ML-r2SCAN+rVV10 gives non-crystalline Ti0.48P0.4Al0.12O2.14 (remark: a learned potential made the glass) a formation energy E_f of -2.93 eV/atom.

ML-r2SCAN+rVV10 gives non-crystalline Se0.51Si0.31As0.18 (remark: a learned potential made the glass) a formation energy E_f of -0.26 eV/atom.